These calculated values have been blurred a little, so none is exact

approximate HSE06 hybrid DFT run on zinc-blende CdTe (F-43m), Cl on Te's site next to a vacancy of Cd finished: (+/−) thermodynamic transition level below the conduction band edge = 0.71 eV
approximate HSE06 hybrid DFT run on 4H-SiC, As–C complex (As_Si–C_i) finished: (3+/2+) thermodynamic transition level above the valence band edge = 0.36 eV
approximate HSE06 hybrid DFT run on 2H-WSe2, Cl–Mo complex (Cl_Se–Mo_W) finished: binding energy of the complex for Cl_Se^+ + Mo_W^0 → (Cl_Se-Mo_W)^+ (positive if bound) = 0.39 eV
approximate HSE06 hybrid DFT run on monoclinic HfO2 (P21/c), C on O's site next to interstitial F (remark: C_O–F_i can rearrange into a lower defect; the host may rearrange around F_i(0); F_i can rearrange into a lower defect) finished: binding energy of the complex for neutral defects (positive if bound) = 3.72 eV
approximate HSE06 hybrid DFT run on bixbyite In2O3 (Ia-3), C on O's site next to Zn on In's site (remark: C_O–Zn_In(+5) may not be converged) finished: (5+/3+) thermodynamic transition level above the valence band edge = 2.44 eV
approximate HSE06 hybrid DFT run on anatase TiO2 (I41/amd), N on O's site next to interstitial H (remark: N_O–H_i(+6) may not be converged) finished: (6+/0) thermodynamic transition level above the valence band edge = 2.84 eV
approximate HSE06 hybrid DFT run on diamond cubic Si, S–Te complex (S_Si–Te_Si) finished: binding energy of the complex for S_Si^0 + Te_Si^+ → (S_Si-Te_Si)^+ (positive if bound) = 2.4 eV
approximate HSE06 hybrid DFT run on corundum Al2O3, interstitial Ta (Ta_i) diffusion, charge state +2, unpaired electrons: 1 finished: migration energy (Em) parallel to [0 0 1] = 2.75 eV